Estimates for ideal, clean interfaces

Pm-3m TiRu (100) grown on Pnma PtGe (011) was studied in ML-predicted r2SCAN+rVV10, where its work of separation equals 3.56 J m⁻². P-62m TaN (11-20) grown on P6/mmm TiB2 (10-11) was studied in ML-predicted r2SCAN+rVV10, where its work of separation equals 2.73 J m⁻². Within ML-predicted r2SCAN+rVV10, Fm-3m Pb(111) on I4/mcm CoSn2(100) is found to have a work of separation of 1.2 J m⁻². Within ML-predicted r2SCAN+rVV10, Fm-3m YH2 (111) grown on P63/mmc CaIn2P2 (0001) (remark: this method failed a lab check: work of separation) is found to have a work of separation of 1.51 J m⁻². Within ML-predicted r2SCAN+rVV10, Pm-3m CuAu3 (100) grown on Cmcm CrB (111) is found to have a work of separation of 3.06 J m⁻². P-3m1 SiTe2 (10-10) grown on I41/a CaMoO4 (112) was studied in ML-predicted r2SCAN+rVV10 (remark: this method failed a lab check: work of separation), where its work of separation equals 0.63 J m⁻². I4/mmm In(001) on P63/mmc Tl(10-11) was studied in ML-predicted r2SCAN+rVV10, where its work of separation equals 0.91 J m⁻². Fm-3m CoSi2 (110) grown on P63/mmc Ta2AlC (0001) was studied in ML-predicted r2SCAN+rVV10, where its work of separation equals 4.93 J m⁻². P42/mnm MoO2 (100) grown on Fm-3m Na2S (110) was studied in ML-predicted r2SCAN+rVV10 (remark: this method failed a lab check: work of separation), where its work of separation equals 0.57 J m⁻². Cmcm Y3Ge4 (001) grown on F-43m AlP (110) was studied in ML-predicted r2SCAN+rVV10 (remark: this method failed a lab check: work of separation), where its work of separation equals 1.78 J m⁻². Pm-3m CuAu3 (110) grown on Immm Na2PtO2 (001) was studied in ML-predicted r2SCAN+rVV10 (remark: this method failed a lab check: work of separation), where its work of separation equals 0.85 J m⁻². P63/mmc Tc (10-10) grown on P63/mmc Ti2AlN (10-10) was studied in ML-predicted r2SCAN+rVV10, where its work of separation equals 2.95 J m⁻². Within ML-predicted r2SCAN+rVV10, I41/amd Sn (101) grown on Fm-3m YH2 (111) is found to have a work of separation of 1.38 J m⁻². Within ML-predicted r2SCAN+rVV10, Pm-3m PrCd(111) on Fm-3m RbBr(110) (remark: this method failed a lab check: work of separation) is found to have a work of separation of 0.5 J m⁻². Within ML-predicted r2SCAN+rVV10, P63/mmc Ti(0001) on Pm-3n Nb3Sn(110) is found to have a work of separation of 4.55 J m⁻². Within ML-predicted r2SCAN+rVV10, Re (0001) on WO3 (−101) (remark: this method failed a lab check: a work of adhesion's change between two substrates) is found to have a work of separation of 1.01 J m⁻². Pm-3n V3Sn (100) grown on P4/nmm InBi (001) was studied in ML-predicted r2SCAN+rVV10, where its work of separation equals 2.05 J m⁻². Within ML-predicted r2SCAN+rVV10, Fm-3m Pd (100) grown on F-43m ScNiSb (110) (remark: this method failed a lab check: work of separation) is found to have a work of separation of 3.38 J m⁻². Within ML-predicted r2SCAN+rVV10, Pnma Fe3C (110) grown on P4/mbm Mo3B2 (100) is found to have a work of separation of 4.51 J m⁻². I4/mmm Gd2BiO2 (101) grown on P63/mmc CaIn2P2 (0001) was studied in ML-predicted r2SCAN+rVV10 (remark: this method failed a lab check: work of separation), where its work of separation equals 1.11 J m⁻². Within ML-predicted r2SCAN+rVV10, Fm-3m Cu (110) grown on Fm-3m SrCl2 (110) (remark: this method failed a lab check: work of separation) is found to have a work of separation of 0.74 J m⁻². Within ML-predicted r2SCAN+rVV10, AgMg (110) on diamond-type C (110) (remark: this method failed its lab check) is found to have a work of separation of 2.28 J m⁻². C2/m TaTe2(20-1) on P4/mmm FeNi(100) was studied in ML-predicted r2SCAN+rVV10, where its work of separation equals 1.44 J m⁻². Fm-3m LaS(100) on Fm-3m GdSb(100) was studied in ML-predicted r2SCAN+rVV10, where its work of separation equals 1.28 J m⁻².